Estimates, from a fitted model

In the case of BaZn4Ge2Sb4As2, the room-temperature ML-estimated lattice thermal conductivity κ_L is 1.72 W/(m K).